Task: estimate the ML-r2SCAN with hybrid band edges result for amorphous In2O3 on 4H-SiC (remark: a learned potential made the glass; this method failed a lab check).
Answer: electron barrier -1.85 eV

Q: What does ML-r2SCAN with hybrid band edges give for the 3C-SiC–amorphous Lu₀.₈Hf₀.₂O₁.₆ interface (remark: a learned potential made the glass; this method failed a lab check)?
A: The electron barrier is 2.79 eV.

Q: What does ML-r2SCAN with hybrid band edges give for amorphous B0.9Ta0.1O1.37N0.15 on GaN (remark: a learned potential made the glass; this method failed a lab check)?
A: The electron barrier is 3.22 eV.

Q: What does ML-r2SCAN with hybrid band edges give for the GaN–amorphous Pr₀.₇In₀.₃O₁.₅ interface (remark: a learned potential made the glass; this method failed a lab check; 4f levels left out)?
A: The electron barrier is 0.28 eV.

Q: What does ML-r2SCAN with hybrid band edges give for the GaN–amorphous Dy₀.₆Si₀.₄O₁.₄₆N₀.₁₆ interface (remark: a learned potential made the glass; this method failed a lab check; 4f levels left out)?
A: The electron barrier is 2.33 eV.

Task: estimate the ML-r2SCAN with hybrid band edges result for the GaN–amorphous B₀.₇Mg₀.₃O₁.₃₅ interface (remark: a learned potential made the glass; this method failed a lab check).
Answer: electron barrier 3.83 eV

Task: estimate the ML-r2SCAN with hybrid band edges result for the WSe₂ monolayer–amorphous Nb₂Sr₂O₇ interface (remark: a learned potential made the glass; this method failed a lab check).
Answer: electron barrier 1.85 eV

Task: estimate the ML-r2SCAN with hybrid band edges result for the GaAs–amorphous B₀.₈Si₀.₂O₁.₆ interface (remark: a learned potential made the glass; this method failed a lab check).
Answer: electron barrier 4.23 eV

Task: estimate the ML-r2SCAN with hybrid band edges result for the GaN–amorphous B₀.₈Hf₀.₂O₁.₆ interface (remark: a learned potential made the glass; this method failed a lab check).
Answer: electron barrier 3.85 eV

Task: estimate the ML-r2SCAN with hybrid band edges result for the GaN–amorphous Si₀.₇P₀.₃O₁.₈₄N₀.₂ interface (remark: a learned potential made the glass; this method failed a lab check).
Answer: electron barrier 4.05 eV

Task: estimate the ML-r2SCAN with hybrid band edges result for the 4H-SiC–amorphous In₂Si₂O₇ interface (remark: a learned potential made the glass; this method failed a lab check).
Answer: electron barrier -0.76 eV

Q: What does ML-r2SCAN with hybrid band edges give for amorphous Ta0.8Si0.2O0.97N0.42 on 4H-SiC (remark: a learned potential made the glass; this method failed a lab check)?
A: The electron barrier is -0.05 eV.